ML-RPBE gives a rhombohedral BaW₆O₁₂(101̄1) slab in R3̄ a CO adsorption energy using the revised PBE functional of Hammer, Hansen and Nørskov of -0.73 eV.
an ML model of the study of adsorption in HSE06+D4 (starting from r²SCAN's structures) predicts that an orthorhombic La₅PdGe₂(201) slab in Pbam has a ΔE_ads of O (HSE06-D4) of -3.48 eV.
an ML model of the study of adsorption in HSE06 (starting from r²SCAN+rVV10's structures) predicts that the (10-11) surface of Cs5Rb3Cl8 in R-3m has a CO adsorption energy (HSE06) of -0.07 eV.
ML-DFT (r2SCAN) gives a rhombohedral MgCoPd(011̄5) slab in R3m a NH₃ adsorption energy using the regularized-restored SCAN (r²SCAN) functional of -0.91 eV.
an ML model of the study of adsorption in HSE06+D4 (starting from r²SCAN's structures) gives an orthorhombic Ga₄Co₂PtO₁₁(010) slab in Pbam a ΔE_ads of H (HSE06-D4) of -1.22 eV.
an ML model of the study of adsorption in HSE06 (starting from r²SCAN's structures) gives an orthorhombic ScNi₄Si(010) slab in Cmmm a HSE06 adsorption energy of O of -1.54 eV.
ML-RPBE gives the (011) surface of Dy3Zn11 in Immm a RPBE adsorption energy of O of -1.43 eV.
ML-DFT (r2SCAN) predicts that the (001) surface of TbTiGe in I4/mmm has an adsorption energy E_ads of S at the r2SCAN level of -2.45 eV.